MgB<sub>3</sub>N<sub>3</sub>Se (#147), vacancy-mediated nitrogen self-diffusion, ion charge: -3, path: the easiest by ML-r²SCAN on a learned potential's paths => migration barrier 2.2 eV